Estimates, from a fitted model

Table. ML-estimated elastic constant C11 [gigapascals].
Ti$_{0.83}$In$_{0.17}$: 168
Al0.5V0.981B1.5: 476
Ge0.9Ga0.1: 106
Na$_{0.8}$Li$_{1.2}$O: 155
Ba1 Eu2 Se4: 86
F8 Fe1 Na6: 88
Al1 Pd1 Sm1: 126
Os$_{0.1}$Rh$_{0.9}$: 436
Fe$_{0.75}$Ru$_{0.25}$: 256
TiTe$_{0.197}$B$_{1.773}$: 477
Al1 Au12 Ho1 Pt1 Yb15: 106
KRbBr2: 34.1
Y3Eu: 46.9
Si4 Ta2 Ti1: 342
As3 Co1 K9 Se10: 28.9
Lu2 O7 Zr2: 323
Cu2 Mn1 Se1: 100
Al$_{0.2}$Ga$_{0.8}$S: 117
Ca3Ni2(BrO2)2 (I4/mmm): 153
Ag1 Ge1: 110
Na2MgSn0.9C0.1: 51
Pt2 Sc1: 276
C1 Ni2 O4: 254
SmSbO4: 268